Estimates from a network trained on simulations for materials that may not exist:

compound  symmetry  system  functional  remark  result
C2Mo3  R-3m, no. 166  -  ML-r2SCAN meta-GGA  -  bandwidth of hyperbolic dispersion 0.000 eV
Ga2Si  P-62m, no. 189  -  ML-r2SCAN meta-GGA  -  elastic constant C33 95 GPa
AlAsMnS  R3m, no. 160  -  ML-DD-r2SCANH with spin-orbit coupling  -  bandgap difference (lowest direct − fundamental, DD-r2SCANH) 0.194 eV
AgBi2InS5  Cmc21, no. 36  Sr(Ag), under the most favorable growth conditions for the defect  ML-r2SCAN with HSE06 band edges  further charges may be stable  defect formation energy at the valence band maximum (q = +1) 0.33 eV
Cu3NaO6Sn2  C2/m, no. 12  -  ML-r2SCAN meta-GGA  -  predicted smallest direct gap 1.05 eV
Cu3La4PdZn3  P-1, no. 2  -  ML-r2SCAN meta-GGA  -  ρλ product along the least favorable axis 25.8 ×10⁻¹⁶ Ω m²
B3Fe3Ge2La3Sr  P4/nmm, no. 129  -  ML-r2SCAN+rVV10  -  imaginary part of the interband dielectric function at 1.25 eV 22.2
ordered Sr0.5Ca0.5Se  Fd-3m, no. 227  -  ML-r2SCAN+rVV10  -  cohesive energy (E_coh) 4.73 eV per atom
CaCeO8V2  P21, no. 4  -  ML-r2SCAN + spin-orbit coupling  -  valence-band spin-splitting constant 0.0750 eV Å
MgO7Pt3  R-3, no. 148  -  ML-r2SCAN+U and HSE06  -  electronic polarizability volume 19.2 Å³ per formula unit
GaSbO4  Pna21  -  ML-r2SCAN meta-GGA  -  cohesive energy (E_coh) 4.60 eV per atom
Au8Ba6Sn2Ta  P-3, no. 147  -  ML-r2SCAN meta-GGA  -  reflectance at 633 nm 48.7 %